ML-r²SCAN gives Ti3MnTl2Se8 (P4/nmm) a C33 of 47 GPa.
ML-r²SCAN gives Zn4RhBa2 (P1) a DOS at the Fermi level of 0.533 per eV per atom.
ML-r²SCAN predicts that Pd6AgSr2Si (C2/m) has a spectral reflectance R(λ) at 650 nm of 52.0 %.
ML-r²SCAN gives AuGe2 (P31m) a volume-normalized absorption cross section of a small nanosphere in water (400–700 nm) of 9.9 μm²/μm³.
ML-r²SCAN gives La13Co4Ca3 (Pm-3n) a vt of 1.45 km/s.
ML-r²SCAN predicts that Sr2Ir2Si2Mn (C2/m) has a density of states at the Fermi energy including spin-orbit interaction of 0.355 per eV per atom.
ML-HSE06+SOC predicts that the In0.375Ga0.625As0.75P0.25/In0.125Ga0.875As0.3125P0.6875 heterojunction (substrate: InAs(001)) has a predicted energy gap of In0.125Ga0.875As0.3125P0.6875 of 0.464 eV.
ML-r²SCAN gives Au2Pt4Ni4Fe (R-3m) a calculated density of 15.8 g/cm3.
ML-r²SCAN predicts that CaTbB4 (Cmmm) has a minimum Drude plasma frequency over polarization directions of 2.49 eV.
ML-r²SCAN predicts that SrMg3Ga2 (C2/m) has an imaginary part of the dielectric constant due to interband transitions at 5 eV of 3.05.
ML-r²SCAN predicts that CsNb(PO4)2 (C2/m) has a magnetic moment of 0.000 Bohr magnetons per atom.
ML-r2SCAN+rVV10 shifted to the HSE06 gap predicts that Rb4TlH6Au2I7 (I222) has an optical birefringence at 589 nm of 0.237.
ML-r2SCAN+rVV10 with HSE06 band edges predicts that Fm-3m Al(111) on R-3m RbHoS2(10-11) (remark: this method failed a lab check; 4f levels left out) has a p-SBH of 2.41 eV.
ML-r2SCAN+U predicts that ZnCoBa2O6 (C2/m) has a maximum integrated spin magnetization within an atomic sphere of 2.14 μ_B.
ML-r²SCAN gives AuPt2ZnLa (Cmce) an absorptance averaged over the solar spectrum in the opaque limit of 42.7 %.
ML-r2SCAN+U+rVV10 gives FeKRbBr4 (P-1) a magnetic moment of 0.000 Bohr magnetons per atom.